ML estimates

ML-HSE06 + spin-orbit coupling run on InP0.8125As0.1875/Ga0.6875Al0.3125Sb interface, pseudomorphic on InAs(110) (remark: this method failed a lab check) finished: electron barrier from the first layer into the second = 0.95 eV
ML-r2SCAN+rVV10 run on amorphous 83MgO·17TiO2 (remark: a learned potential made the glass) finished: Young's modulus = 123 GPa
ML-HSE06 + spin-orbit coupling run on In0.4375Ga0.5625As/GaP on InP(001) (remark: this method failed a lab check) finished: hole barrier from the first layer into the second = 0.06 eV
ML-r2SCAN meta-GGA run on TaNi2/SiGe(110) interface finished: interface energy = 0.44 J/m²
ML-r2SCAN meta-GGA run on La4AgAu in P4/mcc finished: formation energy = -0.36 eV per atom
ML-r2SCAN+rVV10 run on BaCa3Se4 in P4/mmm finished: mean lattice thermal conductivity with one isotope of each element at 300 K by the Boltzmann equation in r2SCAN = 4.7 W/(m K)
ML-r2SCAN meta-GGA run on NaB12C2 in Imma (remark: without LO-TO splitting) finished: highest zone-center phonon frequency = 1385 cm⁻¹
ML-r2SCAN+rVV10 with HSE06 band edges run on rhombohedral RbHoS2(10-14)/tetragonal AlInAs2(001) [zincblende (100)] (remark: 4f levels left out) finished: valence offset (film less substrate) = -1.54 eV
ML-r2SCAN+rVV10 run on amorphous 52.8SiO2·13.8Ga2O3·11.9In2O3·21.4SnO2 (remark: a learned potential made the glass) finished: Young's modulus = 87 GPa
ML-r2SCAN meta-GGA run on Zn3MoW2O12 in Cmmm finished: mean lattice thermal conductivity with one isotope of each element at 300 K by the Boltzmann equation in r2SCAN = 3.4 W/(m K)
ML-r2SCAN, quasi-harmonic to first order run on Co5Se8 in P-3m1 finished: mean linear thermal expansion at 300 K by r2SCAN = 11.5 10⁻⁶/K
ML-r2SCAN with HSE06 band edges run on Zr5Pb3/Si(100) interface (remark: this method failed a lab check) finished: electron barrier = 0.28 eV
ML-r2SCAN meta-GGA run on Hf5VFe4 in P4/mmm finished: plasma frequency = 2.54 eV
ML-r2SCAN+rVV10 with HSE06 band edges run on P-3m1 HfSe2(0001) on P41212 TeO2(101) finished: valence offset (film less substrate) = 0.99 eV
ML-r2SCAN meta-GGA run on BaIr6Zn4 in P-6m2 finished: bulk modulus = 185 GPa
ML-r2SCAN meta-GGA run on Nb4AlB in P4/mcc finished: bulk modulus = 190 GPa
ML-RPBE run on (001)-oriented Rb2HfSi2O7 surface in Pm finished: adsorption energy of H by RPBE = 1.24 eV
ML-HSE06 hybrid DFT run on (011)-oriented α-copper diarsenate surface, from the bulk band edges finished: ionization potential = 8.79 eV
an ML model of the study of a defect (r2SCAN, against HSE06's band edges, with one trapped carrier's self-interaction removed) run on boron monophosphide in F-43m, H_i (remark: further charges may be stable) finished: defect's formation energy in mid-gap, under the growth that favours it = 3.33 eV
ML-r2SCAN meta-GGA run on BaNb2F11 in Ibam finished: plasma frequency = 0.27 eV
ML-r2SCAN+rVV10 run on Cs2Li6Cu4I9Cl3 in P-1 finished: mean electron effective mass = 0.39 electron masses
ML-r2SCAN meta-GGA run on amorphous 88SiO2·12SrO (remark: a learned potential made the glass) finished: formation energy = -2.96 eV/atom
ML-BEEF-vdW, on RPBE's structures run on (013)-oriented PdAuAl surface in Pnma finished: adsorption energy of CO by BEEF-vdW = -0.72 eV
ML-r2SCAN meta-GGA run on fcc elemental rhodium, dilute Sc impurity finished: heat of solution from its element = -2.36 eV
ML-r2SCAN+rVV10 run on Au(001)/ScN(001) (rock salt type) (remark: this method failed a lab check) finished: work of separation = 1.43 J/m²
ML-r2SCAN+U run on Ca4TiAl2VO10 in P-1 finished: mean electron effective mass = 1.96 electron masses
ML-r2SCAN+U run on AgFe3(SeO4)2(OH)6 in R-3m, at 300 K finished: isotopically pure lattice thermal conductivity = 1.48 W/(m K)
ML-r2SCAN meta-GGA run on elemental manganese in P4132, dilute Sb impurity finished: heat of solution from its element = -0.15 eV
ML-r2SCAN+rVV10 run on BaZn2CdSe4 in I-42m finished: mean electron effective mass = 0.181 electron masses
an ML model of a dielectric-dependent hybrid + spin-orbit coupling run on PbSnO3/Ba0.5Sr0.5Hf0.25Sn0.75O3 interface, pseudomorphic on SrHfO3(001) (remark: this method failed a lab check) finished: hole barrier from the first layer into the second = 1.06 eV
ML-r2SCAN+U on a learned potential's paths run on Ca3Sn9O20 in P1, Ca vacancy hopping, ion charge: 2, path: the easiest finished: migration barrier = 2.48 eV
ML-r2SCAN+rVV10 run on K(110) on MgCO3(10−14) (calcite structure) (remark: this method failed a lab check) finished: work of separation = 0.27 J/m²